These calculated values have been blurred a little, so none is exact

approximate r2SCAN run on SiC, diffusing Sn interstitials in the +2 charge state, 4H finished: diffusion barrier (within the (0 0 1) plane) = 3.8 eV
approximate r2SCAN run on GaAs, +1 state of P on interstitial sites, zinc-blende finished: kinetic barrier to long-range diffusion (in all three dimensions) = 0.58 eV